Machine-learning estimates, not calculations

[ML-predicted r²SCAN+rVV10] Sr(001)/Cu2O(111) interface (remark: this method failed a lab check: a work of adhesion's change between two substrates): work of separation = 2.21 J/m²
[ML-predicted r²SCAN+rVV10] cubic Ni3Si(110) on a trigonal SiO2(10-10) substrate (remark: this method failed a lab check: work of separation): work of separation = 2.64 J/m²
[ML-predicted r²SCAN+rVV10] cubic Au(100) on a rhombohedral NaScO2(10-14) substrate (remark: this method failed a lab check: work of separation): work of separation = 0.74 J/m²
[ML-predicted r²SCAN+rVV10] tetragonal Ti2N(110) on a rhombohedral PdCoO2(01-12) substrate: work of separation = 4.22 J/m²
[ML-predicted r²SCAN+rVV10] hexagonal Ti3AlC2(0001) on a hexagonal NbAu2(10-10) substrate: work of separation = 4.12 J/m²
[ML-predicted r²SCAN+rVV10] Fd-3m LaRh2(110) on Pm-3m PdCu3(110): work of separation = 3.79 J/m²
[ML-predicted r²SCAN+rVV10] R-3m PdCoO2(01-15) on Fm-3m Al(111): work of separation = 3.95 J/m²
[ML-predicted r²SCAN+rVV10] orthorhombic HfSi(210) on a HfO2(010) (Pbca) substrate (remark: this method failed a lab check: work of separation): work of separation = 1.78 J/m²
[ML-predicted r²SCAN+rVV10] orthorhombic SrSn(111) on a tetragonal WSi2(101) substrate: work of separation = 1.53 J/m²
[ML-predicted r²SCAN+rVV10] tetragonal NbRu(101) on a cubic DyH2(111) substrate: work of separation = 2.65 J/m²
[ML-predicted r²SCAN+rVV10] Pm-3m Ti3InN(100) on P63/mmc Tc(10-10): work of separation = 4.39 J/m²
[ML-predicted r²SCAN+rVV10] Fd-3m Ge(100) on Cmcm BaCu4S3(010): work of separation = 0.89 J/m²
[ML-predicted r²SCAN+rVV10] Ba(110) on CaF2(111) (fluorite structure) (remark: this method failed a lab check: a work of adhesion's change between two substrates): work of separation = 0.41 J/m²
[ML-predicted r²SCAN+rVV10] Rh(001)/Sr2TiO4(001) interface (remark: this method failed a lab check: a work of adhesion's change between two substrates): work of separation = 1.26 J/m²
[ML-predicted r²SCAN+rVV10] Ir(111)/B-ended HfB2(0001) interface (remark: this method has passed no lab check, and failed one on pairs that react): work of separation = 4.86 J/m²
[ML-predicted r²SCAN+rVV10] cubic PtIn2(111) on a cubic Co(111) substrate: work of separation = 2.08 J/m²